Estimates from a network trained on simulations.

Calculations on PdSn4/SiGe (001) with ML-r2SCAN yield an interfacial energy γ of 0.65 J/m².
Calculations on monoclinic Ag3CuGa3(110) surface (No. 11) with ML-r2SCAN yield a work function φ of 4.36 eV.
With ML-r2SCAN, we obtain for hexagonal Li2Sc3Pt3(0001) surface (No. 193) a work function φ of 3.20 eV.
With ML-r2SCAN, we obtain for a neutral Rb vacancy in Rb2NaLaF6 (P21/c) (Rb-rich) a defect formation energy of 7.38 eV.